Machine-learning estimates, not calculations

Im-3m Na(100) on P63/mmc YSF(10-10) by ML-predicted r²SCAN+rVV10 (remark: this method failed a lab check: work of separation) → interface separation energy 0.56 J/m2